Machine-learning estimates, not calculations

## P63/mcm Zr5Al3C(0001) on Immm Sr2PdO3(001)
ML-predicted r2SCAN+rVV10 results
remark: this method failed a lab check: work of separation
work of separation: 1.84 J/m²

## Li(100) on top of Fe₃Al₂Si₄(010)
ML-predicted r2SCAN+rVV10 results
work of separation: 2.17 J/m²

## InAs(110) on top of IrAs₃(110)
ML-predicted r2SCAN+rVV10 results
work of separation: 1.45 J/m²

## Pnma SrCaSn(100) on P-3m1 CaZn2P2(0001)
ML-predicted r2SCAN+rVV10 results
work of separation: 1.07 J/m²

## PdGa(111) on top of CaF₂(111)
ML-predicted r2SCAN+rVV10 results
remark: this method failed a lab check: work of separation
work of separation: 0.52 J/m²

## Pm-3m NbIr3(110) on F-43m ZnS(100)
ML-predicted r2SCAN+rVV10 results
remark: this method failed a lab check: work of separation
work of separation: 2.47 J/m²

## Mg₂Ge(110) on top of GaAs(110)
ML-predicted r2SCAN+rVV10 results
work of separation: 0.99 J/m²

## Pt₃Ge₂(001) on top of YGa₂(0001)
ML-predicted r2SCAN+rVV10 results
work of separation: 2.84 J/m²

## Cd(0001) on NbC(001) (rock salt structure)
ML-predicted r2SCAN+rVV10 results
remark: this method has passed no lab check, and failed one on pairs that react
work of separation: 1.1 J/m²

## Ni₂In₃(0001) on top of Mg₂Ge(111)
ML-predicted r2SCAN+rVV10 results
remark: this method failed a lab check: work of separation
work of separation: 1.92 J/m²

## TaSi₂(0001) on top of VRh₃(111)
ML-predicted r2SCAN+rVV10 results
work of separation: 5.26 J/m²

## Rh(111) on top of Rb₂TeCl₆(111)
ML-predicted r2SCAN+rVV10 results
remark: this method failed a lab check: work of separation
work of separation: 0.59 J/m²

## P6/mmm MgB2(10-11) on Cmcm SnSe(010)
ML-predicted r2SCAN+rVV10 results
remark: this method failed a lab check: work of separation
work of separation: 0.95 J/m²

## Pnma YScO3(001) on P213 OsSi(110)
ML-predicted r2SCAN+rVV10 results
work of separation: 2.06 J/m²

## Im-3m V(100) on C2/m Ni3Sn4(001)
ML-predicted r2SCAN+rVV10 results
work of separation: 3.17 J/m²

## Cmcm SrSn(111) on Pbam Ru5Si3(110)
ML-predicted r2SCAN+rVV10 results
work of separation: 2.44 J/m²